Machine-learning estimates, not calculations

| Formula | Method | Remark | Interfacial work of separation [J/m²] |
|---|---|---|---|
| NbC (100) deposited on LuRh2 (111) | ML-predicted r2SCAN+rVV10 | - | 3.07 |
| PdCoO2 (01-15) deposited on trigonal SiO2 (01-11) | ML-predicted r2SCAN+rVV10 | this method failed a lab check: work of separation | 1.42 |
| PtSb (10-10) deposited on Os (10-11) | ML-predicted r2SCAN+rVV10 | - | 2.86 |
| Mo (110) deposited on Si3Ge (210) [diamond structure (310)] | ML-predicted r2SCAN+rVV10 | this method failed a lab check: work of separation | 3.59 |
| Hf2S (10-12) deposited on CoSi2 (111) | ML-predicted r2SCAN+rVV10 | - | 3.65 |
| Ti3SiC2 (0001) deposited on RbTbS2 (0001) | ML-predicted r2SCAN+rVV10 | this method failed a lab check: work of separation | 0.46 |
| C2/c LaNbO4(22-1) on R-3m CdCl2(0001) | ML-predicted r2SCAN+rVV10 | - | 0.52 |
| Ta2Se (001) deposited on Zr2InN (0001) | ML-predicted r2SCAN+rVV10 | - | 1.97 |
| Ti (10-10) deposited on MgWO4 (010) | ML-predicted r2SCAN+rVV10 | this method failed a lab check: work of separation | 2.81 |
| TiSi2 (010) [Fddd] deposited on La2BiO2 (101) | ML-predicted r2SCAN+rVV10 | - | 1.46 |
| LiH (100) deposited on Ba3Nb2O8 (01-12) | ML-predicted r2SCAN+rVV10 | - | 0.39 |
| Co2Si (100) deposited on CrSBr (001) | ML-predicted r2SCAN+rVV10 | this method failed a lab check: work of separation | 0.67 |
| Ti3O (10-11) deposited on Ta2C (0001) | ML-predicted r2SCAN+rVV10 | - | 4.3 |
| Pm-3m TbMg(100) on P4/nmm BiOBr(001) | ML-predicted r2SCAN+rVV10 | this method failed a lab check: work of separation | 1.72 |
| I4/mmm Pa(110) on P-62m Pd2Si(0001) | ML-predicted r2SCAN+rVV10 | - | 3.97 |
| Pm-3m HoTl(111) on I4/mmm WSi2(110) | ML-predicted r2SCAN+rVV10 | - | 2.69 |